Surrogate-model predictions

Ag(001)/Co-terminated CoSi(111) interface by ML-r2SCAN+rVV10 (remark: this method has passed no lab check, and failed one on pairs that react) -> reversible work per unit area to separate the interface into two free surfaces 2.16 J/m^2
cubic LaH$_{2}$(110) grown on cation-ordered rock-salt Li$_{3}$NbO$_{4}$(110) by ML-r2SCAN+rVV10 (remark: this method failed a lab check: work of separation) -> work per unit area to separate the interface into two free surfaces 1.12 J/m^2
orthorhombic NiSi(001) grown on cubic ScPt$_{3}$(110) by ML-r2SCAN+rVV10 -> work per unit area to separate the interface into two free surfaces 4.28 J/m^2
tetragonal TiAl(101) grown on AlB2-type ThNi$_{2}$(0001) by ML-r2SCAN+rVV10 -> work per unit area to separate the interface into two free surfaces 4.07 J/m^2
scheelite-type CaZnF$_{4}$(112) grown on ε-GaSe(0001) by ML-r2SCAN+rVV10 -> work per unit area to separate the interface into two free surfaces 0.34 J/m^2
Pm-3m Sc3InN(110) on I-42d AgAlTe2(110) by ML-r2SCAN+rVV10 (remark: this method failed a lab check: work of separation) -> work per unit area to separate the interface into two free surfaces 2.08 J/m^2
cubic Ar(100) grown on cubic Cu$_{3}$NbSe$_{4}$(100) by ML-r2SCAN+rVV10 -> work per unit area to separate the interface into two free surfaces 0.17 J/m^2
orthorhombic perovskite SrNbO$_{3}$(010) grown on orthorhombic CoB(210) by ML-r2SCAN+rVV10 -> work per unit area to separate the interface into two free surfaces 2.8 J/m^2
orthorhombic BaAg$_{2}$(011) grown on tetragonal Nb$_{5}$Ge$_{3}$(101) by ML-r2SCAN+rVV10 -> work per unit area to separate the interface into two free surfaces 1.69 J/m^2
Cmcm ZrSi(010) on I4/mmm Y2BiO2(103) by ML-r2SCAN+rVV10 -> work per unit area to separate the interface into two free surfaces 1.32 J/m^2
layered hexagonal MgMoN$_{2}$(0001) grown on monoclinic HfS$_{3}$(001) by ML-r2SCAN+rVV10 -> work per unit area to separate the interface into two free surfaces 1.71 J/m^2
trigonal Li$_{2}$CeP$_{2}$(0001) grown on monoclinic ScNbO$_{4}$(010) by ML-r2SCAN+rVV10 -> work per unit area to separate the interface into two free surfaces 0.67 J/m^2